formula  functional  remark  result
WS₂(0001) [P6₃/mmc] on Y₃Al₅O₁₂(110) [Ia3̄d]  ML-r2SCAN+rVV10 with HSE06 band edges  -  VBO (WS₂ relative to Y₃Al₅O₁₂) 1.33 eV
La₂O₂S(0001) [P3̄m1] on BaO(100) [Fm3̄m], coincidence cell 2  ML-r2SCAN+rVV10 with HSE06 band edges  -  VBO (La₂O₂S relative to BaO) -0.24 eV
NaCl(100) [Fm3̄m] on GeF₂(100) [P2₁2₁2₁]  ML-r2SCAN+rVV10 with HSE06 band edges  -  VBO (NaCl relative to GeF₂) -0.46 eV
MgBr₂(0001) [P3̄m1] on LaP(100) [Fm3̄m]  ML-r2SCAN+rVV10 with HSE06 band edges  -  VBO (MgBr₂ relative to LaP) -4.24 eV
Pnma Ca2SiO4(100) on P4/nmm LaOF(101)  ML-r2SCAN+rVV10 with HSE06 band edges  -  VBO (Ca₂SiO₄ relative to LaOF) 0.05 eV
Cu₃TaS₄(110) [P4̄3m] on CuInS₂(110) [I4̄2d]  ML-r2SCAN+rVV10 with HSE06 band edges  -  VBO (Cu₃TaS₄ relative to CuInS₂) -0.13 eV
LaSF(101) [P4/nmm] on ZnGa₂Se₄(100) [I4̄]  ML-r2SCAN+rVV10 with HSE06 band edges  -  VBO (LaSF relative to ZnGa₂Se₄) -0.21 eV
CaZn₂As₂(0001) [P3̄m1] on RuP₂(010) [Pnnm]  ML-r2SCAN+rVV10 with HSE06 band edges  -  VBO (CaZn₂As₂ relative to RuP₂) 0.84 eV
R-3m Ba2PCl(0001) on F-43m TbNiSb(100)  ML-r2SCAN+rVV10 with HSE06 band edges  4f levels left out  VBO (Ba₂PCl relative to TbNiSb) -0.83 eV
Ba₂ZnAs₂(010) [Ibam] on AgGaS₂(101) [I4̄2d], coincidence cell 2  ML-r2SCAN+rVV10 with HSE06 band edges  -  VBO (Ba₂ZnAs₂ relative to AgGaS₂) 1.27 eV
AgLaOS(001) [P4/nmm] on GaN(111)A [F4̄3m]  ML-r2SCAN+rVV10 with HSE06 band edges  -  VBO (AgLaOS relative to GaN) 0.43 eV
BaTiO₃(112̄0) [R3m] on ZnSe₂(110) [Pa3̄]  ML-r2SCAN+rVV10 with HSE06 band edges  -  VBO (BaTiO₃ relative to ZnSe₂) -2.52 eV
ZnTe(110) [F4̄3m] on Ga₂AsP(001) [P4̄m2] [zincblende (100)]  ML-r2SCAN+rVV10 with HSE06 band edges  -  VBO (ZnTe relative to Ga₂AsP) -0.15 eV
CaSe(100) [Fm3̄m] on Dy₂O₂Te(103) [I4/mmm]  ML-r2SCAN+rVV10 with HSE06 band edges  4f levels left out  VBO (CaSe relative to Dy₂O₂Te) -0.78 eV
P63/mmc InSe(0001) on Ia-3 Tm2O3(110)  ML-r2SCAN+rVV10 with HSE06 band edges  4f levels left out  VBO (InSe relative to Tm₂O₃) 0.52 eV
Bi₂MoO₆(100) [Pca2₁] on NaTlO₂(101̄4) [R3̄m]  ML-r2SCAN+rVV10 with HSE06 band edges  -  VBO (Bi₂MoO₆ relative to NaTlO₂) -0.05 eV
HfO₂(001) [P4₂/nmc] on PbS(100) [Fm3̄m]  ML-r2SCAN+rVV10 with HSE06 band edges  -  VBO (HfO₂ relative to PbS) -3.75 eV
Lu₂Ti₂O₇(110) [Fd3̄m] on Rb₂S(111) [Fm3̄m]  ML-r2SCAN+rVV10 with HSE06 band edges  -  VBO (Lu₂Ti₂O₇ relative to Rb₂S) -2.07 eV
R-3m RbLuSe2(11-20) on P63/mmc WSe2(0001)  ML-r2SCAN+rVV10 with HSE06 band edges  -  VBO (RbLuSe₂ relative to WSe₂) 0.08 eV
Pnma SrCaSi(100) on Fd-3m C(110)  ML-r2SCAN+rVV10 with HSE06 band edges  -  VBO (SrCaSi relative to C) 1.31 eV
P-4m2 AlGaAs2(100) [zincblende (110)] on Immm Na2PtO2(001)  ML-r2SCAN+rVV10 with HSE06 band edges  -  VBO (AlGaAs₂ relative to Na₂PtO₂) -0.57 eV
AlGaN₂(100) [Pmc2₁] [wurtzite (11-20)] on CdP₂(110) [Pna2₁], coincidence cell 3  ML-r2SCAN+rVV10 with HSE06 band edges  -  VBO (AlGaN₂ relative to CdP₂) -1.46 eV
GdNbO₄(110) [C2/c] on ZnV₂O₆(001) [C2/m]  ML-r2SCAN+rVV10 with HSE06 band edges  4f levels left out  VBO (GdNbO₄ relative to ZnV₂O₆) 0.02 eV
BaMg₂Bi₂(0001) [P3̄m1] on Bi₂O₂Se(112) [I4/mmm]  ML-r2SCAN+rVV10 with HSE06 band edges  -  VBO (BaMg₂Bi₂ relative to Bi₂O₂Se) 1.76 eV